{"compound": "Si₀.₅Ge₀.₅/Si₀.₈₁₂₅Ge₀.₀₆₂₅Sn₀.₁₂₅ on a (001) Si substrate", "method": "ML-HSE06 + spin-orbit coupling", "remark": "this method failed a lab check", "hole barrier from the first layer into the second [eV]": -0.04}
{"compound": "Al₀.₄₃₇₅Ga₀.₅₆₂₅As/Ge₀.₈₇₅Sn₀.₁₂₅ on a (110) InP substrate", "method": "ML-HSE06 + spin-orbit coupling", "remark": "this method failed a lab check", "hole barrier from the first layer into the second [eV]": -0.79}
{"compound": "gallium arsenide/In₀.₆₂₅Al₀.₃₁₂₅Ga₀.₀₆₂₅As on a (001) InP substrate", "method": "ML-HSE06 + spin-orbit coupling", "remark": "this method failed a lab check", "hole barrier from the first layer into the second [eV]": 0.30}
{"compound": "In₀.₂₅Al₀.₇₅P/In₀.₃₁₂₅Al₀.₆₈₇₅As on a (110) Ge substrate", "method": "ML-HSE06 + spin-orbit coupling", "remark": "this method failed a lab check", "hole barrier from the first layer into the second [eV]": -0.65}
{"compound": "MgS₀.₉₃₇₅Se₀.₀₆₂₅/In₀.₅₆₂₅Al₀.₄₃₇₅As on a (001) InP substrate", "method": "ML-HSE06 + spin-orbit coupling", "remark": "this method failed a lab check", "hole barrier from the first layer into the second [eV]": -1.99}
{"compound": "AlSb/In0.0625Al0.9375As on GaAs0.625Sb0.375(001)", "method": "ML-HSE06 + spin-orbit coupling", "remark": "this method failed a lab check", "hole barrier from the first layer into the second [eV]": 0.98}
{"compound": "Al₀.₁₂₅Ga₀.₈₇₅As₀.₁₈₇₅Sb₀.₈₁₂₅/In₀.₈₇₅Al₀.₁₂₅As on a (001) GaSb substrate", "method": "ML-HSE06 + spin-orbit coupling", "remark": "this method failed a lab check", "hole barrier from the first layer into the second [eV]": 0.52}
{"compound": "GaAs₀.₂₅P₀.₇₅/gallium phosphide on a (001) In₀.₁₈₇₅Ga₀.₈₁₂₅P substrate", "method": "ML-HSE06 + spin-orbit coupling", "remark": "this method failed a lab check", "hole barrier from the first layer into the second [eV]": 0.09}
{"compound": "GaAs₀.₄₃₇₅P₀.₅₆₂₅/AlAs₀.₆₈₇₅P₀.₃₁₂₅ on a (001) In₀.₃₇₅Ga₀.₆₂₅P substrate", "method": "ML-HSE06 + spin-orbit coupling", "remark": "this method failed a lab check", "hole barrier from the first layer into the second [eV]": 0.50}
{"compound": "In₀.₈₁₂₅Al₀.₁₈₇₅P/In₀.₁₂₅Al₀.₇₅Ga₀.₁₂₅As₀.₈₁₂₅Sb₀.₁₈₇₅ on a (001) InP substrate", "method": "ML-HSE06 + spin-orbit coupling", "remark": "this method failed a lab check", "hole barrier from the first layer into the second [eV]": -0.37}
{"compound": "Si0.15625Ge0.84375/Si0.75Ge0.25 on Cd0.3125Mg0.6875S(110)", "method": "ML-HSE06 + spin-orbit coupling", "remark": "this method failed a lab check", "hole barrier from the first layer into the second [eV]": 0.39}
{"compound": "GaAs₀.₈₇₅P₀.₁₂₅/InAs₀.₃₁₂₅P₀.₆₈₇₅ on a (110) In₀.₁₈₇₅Al₀.₁₈₇₅Ga₀.₆₂₅As substrate", "method": "ML-HSE06 + spin-orbit coupling", "remark": "this method failed a lab check", "hole barrier from the first layer into the second [eV]": 0.06}
{"compound": "GaAs0.6875P0.25Sb0.0625/HgTe on GaAs(001)", "method": "ML-HSE06 + spin-orbit coupling", "remark": "this method failed a lab check", "hole barrier from the first layer into the second [eV]": -0.93}
{"compound": "aluminum arsenide/In₀.₄₃₇₅Al₀.₅Ga₀.₀₆₂₅As₀.₁₈₇₅Sb₀.₈₁₂₅ on a (001) GaSb substrate", "method": "ML-HSE06 + spin-orbit coupling", "remark": "this method failed a lab check", "hole barrier from the first layer into the second [eV]": -0.62}
{"compound": "In₀.₁₈₇₅Ga₀.₈₁₂₅Sb/In₀.₈₁₂₅Ga₀.₁₈₇₅As₀.₈₇₅Sb₀.₁₂₅ on a (001) GaP substrate", "method": "ML-HSE06 + spin-orbit coupling", "remark": "this method failed a lab check", "hole barrier from the first layer into the second [eV]": 0.75}
{"compound": "Al0.5Ga0.5As0.875Sb0.125/AlP0.75Sb0.25 on GaAs(001)", "method": "ML-HSE06 + spin-orbit coupling", "remark": "this method failed a lab check", "hole barrier from the first layer into the second [eV]": 0.31}